Task: estimate the ML-r²SCAN+rVV10 result for a-La0.78Y0.13Ba0.09O1.455 (remark: a learned potential made the glass).
Answer: density 5.9 g/cm³

Q: What does ML-r²SCAN with HSE06 band edges give for CoSn2 in contact with ZnO(10-10) (remark: this method failed a lab check)?
A: The electron barrier is 0.0 eV.

Task: estimate the ML-r²SCAN with HSE06's shift result for amorphous Zr32Ti32Cr26Al10 oxide (remark: a learned potential made the glass; this method failed a lab check).
Answer: estimated Tauc gap 3.9 eV

Task: estimate the ML-r2SCAN result for Rb3BeInF8 (space group R3m).
Answer: hole mass 22 m_e

Q: What does ML-r²SCAN with HSE06 band edges give for ErPt2 in contact with AlGaN2(10-10) (remark: this method failed a lab check; 4f levels left out)?
A: The electron barrier is 2.3 eV.

Q: What does ML-HSE06 give for Te on F's site in ZrF4 (space group P21/c) (remark: further charges may be stable)?
A: The transition level above valence band (0/-1) is 5.4 eV.

Q: What does ML-r2SCAN give for ScIrSb(001) surface (space group Pnma)?
A: The work function is 3.9 eV.

Q: What does ML-r²SCAN+rVV10 give for Sn(SO4)2·2H2O (space group P2_1/c) (remark: without LO-TO splitting)?
A: The highest zone-center phonon is 3443 cm-1.

Q: What does ML-r2SCAN give for Nd2BiO2 (space group I4/mmm)?
A: The shear modulus is 33 GPa.

Q: What does ML-r²SCAN+rVV10 give for Cs2KGaP2 (space group Ibam)?
A: The hole mass is 1.4 m_e.

Q: What does ML-r²SCAN+U give for Rb4U3O10 (space group Cmmm)?
A: The formation energy is -3.0 eV/atom.

Task: estimate the ML-r²SCAN+rVV10 result for C10H8N2O8Se2Nb2 (space group P-1).
Answer: hole mass 5 m_e

Q: What does ML-r2SCAN give for the Br impurity in Ta at T = 900 K?
A: The free energy of segregation to grain boundaries is -1.5 eV.

Q: What does ML-r²SCAN+D3 give for a-As0.16Sb0.16Se0.68 (remark: a learned potential made the glass)?
A: The estimated gap without tail states is 1.3 eV.

Task: estimate the ML-r²SCAN with HSE06 band edges result for Ti2Ga in contact with 4H-SiC(000-1) (remark: this method failed a lab check).
Answer: electron barrier 0.9 eV

Q: What does ML-DD-RSH-CAM give for the S vacancy in Y2S3 (space group C2/m) (remark: further charges may be stable)?
A: The transition level above valence band (+1/0) is 2.8 eV.